Machine-learning estimates, not calculations

Within ML-predicted r2SCAN+rVV10, P63/mmc C(0001) on top of P63/mmc Ti2AlC(0001) is found to have a work of separation of 2.7 J/m². F-43m InP(111)A on top of R-3m GaGeTe(0001) was studied in ML-predicted r2SCAN+rVV10, where its work of separation equals 0.3 J/m². Within ML-predicted r2SCAN+rVV10, the interface between Na(110) and Sr-terminated orthorhombic perovskite-type SrHfO3(101) (remark: this method failed a lab check: a work of adhesion's change between two substrates) is found to have a work of separation of 0.5 J/m². Within ML-predicted r2SCAN+rVV10, Pm-3m Ni3Si(110) on P42/mnm Bi2MgO6(110) (remark: this method failed a lab check: work of separation) is found to have a work of separation of 5 J/m². Within ML-predicted r2SCAN+rVV10, I4/mcm BaTe2(112) on top of R-3m RbPrSe2(10-11) is found to have a work of separation of 0.4 J/m². P6/mmm YGa2(11-20) on Im-3m Nb(110) was studied in ML-predicted r2SCAN+rVV10, where its work of separation equals 3.1 J/m². Within ML-predicted r2SCAN+rVV10, Fd-3m YRh2(110) on Pm-3m RbCaF3(110) (remark: this method failed a lab check: work of separation) is found to have a work of separation of 1.3 J/m². Within ML-predicted r2SCAN+rVV10, I4/mcm Ta2B(001) on Pnma Cr3C2(100) is found to have a work of separation of 5.3 J/m². Within ML-predicted r2SCAN+rVV10, P42/mnm Bi2MgO6(101) on top of Cmc21 Si2N2O(110) is found to have a work of separation of 3.4 J/m². Within ML-predicted r2SCAN+rVV10, P63/mmc Cr2AlC(0001) on R-3 La4Ti3O12(0001) (remark: this method failed a lab check: work of separation) is found to have a work of separation of 1.7 J/m². F-43m InP(111)A on top of P63/mmc MnTe(0001) was studied in ML-predicted r2SCAN+rVV10, where its work of separation equals 1.3 J/m². Within ML-predicted r2SCAN+rVV10, P4/mbm Nb3B2(110) on top of R-3m Bi(01-12) is found to have a work of separation of 2.9 J/m². Within ML-predicted r2SCAN+rVV10, I41md NbP(103) on P42/mnm Ti2N(111) is found to have a work of separation of 3.7 J/m². Within ML-predicted r2SCAN+rVV10, P6/mmm LaCu2(10-11) on top of Pm-3m ThRh3(100) is found to have a work of separation of 3.9 J/m². Cmcm LaRh(001) on top of Pnma TiB(001) was studied in ML-predicted r2SCAN+rVV10, where its work of separation equals 3.1 J/m². Within ML-predicted r2SCAN+rVV10, Fm-3m AgBr(110) on top of Fd-3m Ge(110) is found to have a work of separation of 1.1 J/m². Fm-3m Co(100) on top of P-3m1 Pr2O2S(0001) was studied in ML-predicted r2SCAN+rVV10 (remark: this method failed a lab check: work of separation), where its work of separation equals 1.5 J/m². Within ML-predicted r2SCAN+rVV10, Fm-3m ScS(100) on top of Pm-3m HoTl(100) is found to have a work of separation of 1.9 J/m². Within ML-predicted r2SCAN+rVV10, F-43m InSb(110) on Fm-3m Ar(111) is found to have a work of separation of 0.1 J/m². Pm-3m LaSn3(110) on top of Pm-3m HoHg(100) was studied in ML-predicted r2SCAN+rVV10, where its work of separation equals 2.3 J/m². Fm-3m Au(110) on top of Pnma IrGe(001) was studied in ML-predicted r2SCAN+rVV10, where its work of separation equals 2.2 J/m². Cmcm TaB(010) on Cc Cu2SnS3(010) was studied in ML-predicted r2SCAN+rVV10 (remark: this method failed a lab check: work of separation), where its work of separation equals 3.4 J/m². Within ML-predicted r2SCAN+rVV10, P63/mcm Y5Ge3(10-10) on top of R32 Ni3Se2(10-11) is found to have a work of separation of 2.4 J/m². P-421m BaSe3(101) on top of F-43m ZnTe(111)B was studied in ML-predicted r2SCAN+rVV10, where its work of separation equals 0.4 J/m². the interface between In(101) and ZrO2(110) (polar orthorhombic hafnia type) was studied in ML-predicted r2SCAN+rVV10 (remark: this method failed a lab check: a work of adhesion's change between two substrates), where its work of separation equals 0.8 J/m². Within ML-predicted r2SCAN+rVV10, Fm-3m Ir(100) on top of Fm-3m HfN(100) is found to have a work of separation of 4.4 J/m². C2/m MnPS3(001) on top of Fddd Ag2SO4(001) was studied in ML-predicted r2SCAN+rVV10, where its work of separation equals 0.4 J/m². Fm-3m Rb2O(100) on P-3m1 La2O3(0001) was studied in ML-predicted r2SCAN+rVV10, where its work of separation equals 0.3 J/m². Within ML-predicted r2SCAN+rVV10, Pm-3m NiAl(110) on top of I4/mcm Ta2B(211) is found to have a work of separation of 4.2 J/m². Au(001) on NbN(110) (rock salt structure) was studied in ML-predicted r2SCAN+rVV10 (remark: this method has passed no lab check, and failed one on pairs that react), where its work of separation equals 2.5 J/m². Pm-3m PrB6(111) on Pmmn Cu3Ge(100) was studied in ML-predicted r2SCAN+rVV10, where its work of separation equals 1.8 J/m². Within ML-predicted r2SCAN+rVV10, I4/mmm Mn2Au(103) on top of P6/mmm NbAu2(11-20) is found to have a work of separation of 3.3 J/m².